At the ML-HSE06 + spin-orbit coupling level, the interface of InxAl1−xN (x = 0.25) with AlxGa1−xN (x = 0.3125) on a (0001) AlN substrate (remark: this method failed a lab check) shows a barrier height for holes going from In0.25Al0.75N to Al0.3125Ga0.6875N of 0.1 eV.

At the ML-HSE06 + spin-orbit coupling level, the interface of CdS with InxAl1−xAs (x = 0.25) on a (001) InAs substrate (remark: this method failed a lab check) shows a barrier height for holes going from CdS to In0.25Al0.75As of -1.1 eV.

According to ML-HSE06 + spin-orbit coupling, Al0.875Ga0.125As0.875P0.125/Ga0.9375Al0.0625As0.5P0.5 on In0.125Ga0.875P(001) (remark: this method failed a lab check) has a barrier height for holes going from Al0.875Ga0.125As0.875P0.125 to Ga0.9375Al0.0625As0.5P0.5 of -0.2 eV.

According to ML-HSE06 + spin-orbit coupling, the interface of InxGa1−xAs (x = 0.3125) with In0.625Ga0.375As0.9375Sb0.0625 on a (001) InP substrate (remark: this method failed a lab check) has a barrier height for holes going from In0.3125Ga0.6875As to In0.625Ga0.375As0.9375Sb0.0625 of -0.1 eV.

According to ML-HSE06 + spin-orbit coupling, the interface of InxGa1−xAs (x = 0.5625) with GaP1−xSbx (x = 0.1875) on a (001) GaAs substrate (remark: this method failed a lab check) has a barrier height for holes going from In0.5625Ga0.4375As to GaP0.8125Sb0.1875 of 0.2 eV.

According to ML-HSE06 + spin-orbit coupling, the interface of AlAs1−xSbx (x = 0.5625) with InxGa1−xP (x = 0.75) on a (001) GaAs substrate (remark: this method failed a lab check) has a barrier height for holes going from AlAs0.4375Sb0.5625 to In0.75Ga0.25P of 0.7 eV.

At the ML-HSE06 + spin-orbit coupling level, the interface of InxGa1−xAs (x = 0.0625) with In0.0625Al0.9375P0.125Sb0.875 on a (001) InP substrate (remark: this method failed a lab check) shows a barrier height for holes going from In0.0625Ga0.9375As to In0.0625Al0.9375P0.125Sb0.875 of -0.2 eV.

According to ML-HSE06 + spin-orbit coupling, AlAs/In0.25Al0.75As0.75Sb0.25 on AlAs0.375Sb0.625(001) (remark: this method failed a lab check) has a barrier height for holes going from AlAs to In0.25Al0.75As0.75Sb0.25 of -0.3 eV.

According to ML-HSE06 + spin-orbit coupling, the interface of ZnSe1−xTex (x = 0.375) with InAs1−xPx (x = 0.5) on a (001) InP substrate (remark: this method failed a lab check) has a barrier height for holes going from ZnSe0.625Te0.375 to InAs0.5P0.5 of -0.2 eV.

At the ML-HSE06 + spin-orbit coupling level, the interface of In0.3125Ga0.6875As0.75Sb0.25 with InAs1−xPx (x = 0.5) on a (001) GaSb substrate (remark: this method failed a lab check) shows a barrier height for holes going from In0.3125Ga0.6875As0.75Sb0.25 to InAs0.5P0.5 of 0.5 eV.

According to ML-HSE06 + spin-orbit coupling, the interface of AlAs1−xPx (x = 0.3125) with In0.375Al0.375Ga0.25P on a (001) GaAs substrate (remark: this method failed a lab check) has a barrier height for holes going from AlAs0.6875P0.3125 to In0.375Al0.375Ga0.25P of 0.0 eV.

According to ML-HSE06 + spin-orbit coupling, the interface of Hg0.5Zn0.5S0.3125Te0.6875 with CdS1−xSex (x = 0.4375) on a (001) InP substrate (remark: this method failed a lab check) has a barrier height for holes going from Hg0.5Zn0.5S0.3125Te0.6875 to CdS0.5625Se0.4375 of 1.1 eV.

At the ML-HSE06 + spin-orbit coupling level, In0.5Ga0.5As/Al0.1875Ga0.8125Sb on In0.625Al0.375As(001) (remark: this method failed a lab check) shows a barrier height for holes going from In0.5Ga0.5As to Al0.1875Ga0.8125Sb of -0.7 eV.

According to ML-HSE06 + spin-orbit coupling, In0.9375Ga0.0625As/Hg0.25Zn0.375Mg0.375S0.0625Se0.9375 on InP(001) (remark: this method failed a lab check) has a barrier height for holes going from In0.9375Ga0.0625As to Hg0.25Zn0.375Mg0.375S0.0625Se0.9375 of 1.0 eV.

At the ML-HSE06 + spin-orbit coupling level, the interface of AlSb with AlxGa1−xSb (x = 0.0625) on a (001) GaAs substrate (remark: this method failed a lab check) shows a barrier height for holes going from AlSb to Al0.0625Ga0.9375Sb of -0.4 eV.

According to ML-HSE06 + spin-orbit coupling, the interface of InxGa1−xAs (x = 0.125) with ZnxMg1−xSe (x = 0.875) on a (001) Al0.875Ga0.125P substrate (remark: this method failed a lab check) has a barrier height for holes going from In0.125Ga0.875As to Zn0.875Mg0.125Se of 1.1 eV.

According to ML-HSE06 + spin-orbit coupling, the interface of Si1−xGex (x = 0.09375) with AlAs1−xPx (x = 0.5625) on a (001) Si substrate (remark: this method failed a lab check) has a barrier height for holes going from Si0.90625Ge0.09375 to AlAs0.4375P0.5625 of 0.5 eV.

According to ML-HSE06 + spin-orbit coupling, In0.0625Al0.5Ga0.4375N/Al0.125Ga0.875N on In0.1875Ga0.8125N(0001) (remark: this method failed a lab check) has a barrier height for holes going from In0.0625Al0.5Ga0.4375N to Al0.125Ga0.875N of -0.2 eV.

According to ML-HSE06 + spin-orbit coupling, the interface of InxGa1−xAs (x = 0.3125) with Zn0.875Mg0.125Se0.75Te0.25 on a (001) InP substrate (remark: this method failed a lab check) has a barrier height for holes going from In0.3125Ga0.6875As to Zn0.875Mg0.125Se0.75Te0.25 of 0.6 eV.

At the ML-HSE06 + spin-orbit coupling level, In0.4375Ga0.5625As/AlAs0.75P0.25 on AlAs0.4375P0.5625(001) (remark: this method failed a lab check) shows a barrier height for holes going from In0.4375Ga0.5625As to AlAs0.75P0.25 of 0.9 eV.

According to ML-HSE06 + spin-orbit coupling, the interface of ZnxMg1−xTe (x = 0.9375) with In0.6875Al0.25Ga0.0625As0.6875Sb0.3125 on a (001) GaSb substrate (remark: this method failed a lab check) has a barrier height for holes going from Zn0.9375Mg0.0625Te to In0.6875Al0.25Ga0.0625As0.6875Sb0.3125 of -0.3 eV.

At the ML-HSE06 + spin-orbit coupling level, Hg0.3125Zn0.6875S0.75Se0.25/Hg0.1875Mg0.8125S on ZnSe(001) (remark: this method failed a lab check) shows a barrier height for holes going from Hg0.3125Zn0.6875S0.75Se0.25 to Hg0.1875Mg0.8125S of 0.9 eV.

At the ML-HSE06 + spin-orbit coupling level, the interface of InxAl1−xAs (x = 0.6875) with In0.4375Al0.5Ga0.0625As on a (110) InP substrate (remark: this method failed a lab check) shows a barrier height for holes going from In0.6875Al0.3125As to In0.4375Al0.5Ga0.0625As of 0.2 eV.

According to ML-HSE06 + spin-orbit coupling, Zn0.5625Mg0.4375S/Zn0.3125Mg0.6875S0.875Se0.125 on Ge(001) (remark: this method failed a lab check) has a barrier height for holes going from Zn0.5625Mg0.4375S to Zn0.3125Mg0.6875S0.875Se0.125 of 0.1 eV.